ML estimates:

When the Cr_Zn defect in orthorhombic HgZnSe2 (Pna21) (in the growth that favours it most) is calculated with ML-r2SCAN+rVV10 with HSE06 band edges (remark: further charges may be stable), the formation energy for EF in the middle of the band gap is 0.96 eV. When the Na_i defect in monoclinic ZnC4O4·2H2O (C2/c) is calculated with an ML model of the study of a defect (r2SCAN, against HSE06's band edges) (remark: further charges may be stable), the ΔHf of the defect at EF = E_VBM + Eg/2 in its most favorable growth limit is 1.15 eV. When the Rh_In defect in orthorhombic LaInO3 (Pnma) (in the growth that favours it most) is calculated with ML-r2SCAN with HSE06 band edges (remark: further charges may be stable), the formation energy for EF in the middle of the band gap is 0.24 eV. We ran ML-r2SCAN+rVV10 with HSE06 band edges on the Cd_Be defect in orthorhombic CdBe2Se3 (Cmc21) (in the growth that favours it most) (remark: further charges may be stable) and found that its formation energy for EF in the middle of the band gap is 0.34 eV. We ran ML-r2SCAN+rVV10 with HSE06 band edges on the N_S defect in tetragonal Cu2WS4 (I-42m) (in the growth that favours it most) (remark: further charges may be stable) and found that its formation energy for EF in the middle of the band gap is 2.68 eV. When the N_i defect in rhombohedral LaBiO3 (R3c) is calculated with an ML model of the study of a defect (r2SCAN, against HSE06's band edges) (remark: further charges may be stable), the ΔHf of the defect at EF = E_VBM + Eg/2 in its most favorable growth limit is 4.03 eV. When the Pm_Na defect in tetragonal NaLi3GeO4 (I41/a) (in the growth that favours it most) is calculated with ML-r2SCAN with HSE06 band edges (remark: further charges may be stable), the formation energy for EF in the middle of the band gap is 0.46 eV. When O on Se's site in Ba5Se4O (Immm) (in the growth that favours it most) is calculated with ML-r2SCAN+rVV10 with HSE06 band edges (remark: further charges may be stable), the formation energy for EF in the middle of the band gap is 0.91 eV. We ran ML-r2SCAN with HSE06 band edges on the Cl_O defect in dmitryivanovite (CaAl2O4) (in the growth that favours it most) (remark: further charges may be stable) and found that its formation energy for EF in the middle of the band gap is 0.92 eV. When the Y_Ba defect in orthorhombic BaYCuTe3 (Cmcm) (in the growth that favours it most) is calculated with ML-r2SCAN+rVV10 with HSE06 band edges (remark: further charges may be stable), the formation energy for EF in the middle of the band gap is 0.94 eV. We ran ML-r2SCAN+rVV10 with HSE06 band edges on the O_i defect in triclinic HfMnCr2S4O2 (P-1) (in the growth that favours it most) (remark: further charges may be stable) and found that its formation energy for EF in the middle of the band gap is 2.08 eV. When the Cl_O defect in rhombohedral Al7CrO12 (R-3) (in the growth that favours it most) is calculated with ML-r2SCAN with HSE06 band edges (remark: further charges may be stable), the formation energy for EF in the middle of the band gap is 3.74 eV. When the Sr_Zn defect in cubic SrZn7Se8 (F-43m) (in the growth that favours it most) is calculated with ML-r2SCAN+rVV10 with HSE06 band edges (remark: further charges may be stable), the formation energy for EF in the middle of the band gap is 0.92 eV. We ran ML-r2SCAN with HSE06 band edges on the V_S defect in stannite Cu2ZnSnS4 (in the growth that favours it most) (remark: further charges may be stable) and found that its formation energy for EF in the middle of the band gap is 1.18 eV. When the K_i defect in tetragonal ScHf2O4(AsO4) (I-42m) is calculated with an ML model of the study of a defect (r2SCAN, against HSE06's band edges) (remark: further charges may be stable), the ΔHf of the defect at EF = E_VBM + Eg/2 in its most favorable growth limit is 7.51 eV. When the V_Ba defect in rhombohedral Ba6Zn3Sb4S12 (R3) (in the growth that favours it most) is calculated with ML-r2SCAN with HSE06 band edges (remark: further charges may be stable), the formation energy for EF in the middle of the band gap is 0.99 eV. When the S_As defect in rhombohedral Sr7Ac7As7SeS14 (R3m) (in the growth that favours it most) is calculated with ML-r2SCAN+rVV10 with HSE06 band edges (remark: further charges may be stable), the formation energy for EF in the middle of the band gap is 0.79 eV. When the Sr_Ni defect in orthorhombic SrNiO2 (Cmcm) (in the growth that favours it most) is calculated with ML-r2SCAN with HSE06 band edges (remark: further charges may be stable), the formation energy for EF in the middle of the band gap is 2.70 eV. We ran ML-r2SCAN with HSE06 band edges on the B_C defect in hexagonal ScAl3C3 (P63/mmc) (in the growth that favours it most) (remark: further charges may be stable) and found that its formation energy for EF in the middle of the band gap is 0.92 eV. When the P_Cd defect in monoclinic Cd2Zn2TeSe3 (C2) is calculated with an ML model of the study of a defect (r2SCAN+rVV10, against HSE06's band edges, with one trapped carrier's self-interaction removed) (remark: further charges may be stable), the ΔHf of the defect at EF = E_VBM + Eg/2 in its most favorable growth limit is 1.81 eV. We ran ML-r2SCAN+rVV10 with HSE06 band edges on the In_Ca defect in hexagonal Ca3CuAsSe2 (P63/mmc) (in the growth that favours it most) (remark: further charges may be stable) and found that its formation energy for EF in the middle of the band gap is 1.11 eV. We ran an ML model of the study of a defect (r2SCAN, against HSE06's band edges) on the H_i defect in tetragonal BaSr3Ti4O12 (P4/mmm) (remark: further charges may be stable) and found that its ΔHf of the defect at EF = E_VBM + Eg/2 in its most favorable growth limit is 0.33 eV. When the P_O defect in triclinic C20H24N4O6 (P-1) (in the growth that favours it most) is calculated with ML-r2SCAN with HSE06 band edges (remark: further charges may be stable), the formation energy for EF in the middle of the band gap is 4.24 eV. We ran ML-r2SCAN with HSE06 band edges on the O_i defect in triclinic HfSnO4 (P-1) (in the growth that favours it most) (remark: further charges may be stable) and found that its formation energy for EF in the middle of the band gap is 2.98 eV. When Zr on La's site in LaBi3Te6 (P21/m) (in the growth that favours it most) is calculated with ML-r2SCAN+rVV10 with HSE06 band edges (remark: further charges may be stable), the formation energy for EF in the middle of the band gap is 0.92 eV. We ran ML-r2SCAN with HSE06 band edges on Sn on P's site in InGaP2 (I-42d) (in the growth that favours it most) (remark: further charges may be stable) and found that its formation energy for EF in the middle of the band gap is 1.31 eV. When the O_i defect in trigonal Hf2N2O (P-3m1) (in the growth that favours it most) is calculated with ML-r2SCAN with HSE06 band edges (remark: further charges may be stable), the formation energy for EF in the middle of the band gap is 2.90 eV. We ran an ML model of the study of a defect (r2SCAN, against HSE06's band edges) on the Mg_Cu defect in orthorhombic Be16Ga7Cu7AgBiS32 (Pmna) (remark: further charges may be stable) and found that its ΔHf of the defect at EF = E_VBM + Eg/2 in its most favorable growth limit is 0.98 eV. When the Sr_In defect in tetragonal In2AsP (P-4m2) (in the growth that favours it most) is calculated with ML-r2SCAN+rVV10 with HSE06 band edges (remark: further charges may be stable), the formation energy for EF in the middle of the band gap is 2.29 eV. When the N_i defect in monoclinic InAl2P3 (Cc) is calculated with an ML model of the study of a defect (r2SCAN, against HSE06's band edges) (remark: further charges may be stable), the ΔHf of the defect at EF = E_VBM + Eg/2 in its most favorable growth limit is 3.30 eV. We ran ML-r2SCAN with HSE06 band edges on the C_P defect in rhombohedral PrZnPO (R-3m) (in the growth that favours it most) (remark: further charges may be stable) and found that its formation energy for EF in the middle of the band gap is 1.81 eV. When interstitial H in AgSbSiO5 (Pnna) (in the growth that favours it most) is calculated with ML-r2SCAN with HSE06 band edges (remark: further charges may be stable), the formation energy for EF in the middle of the band gap is 0.61 eV.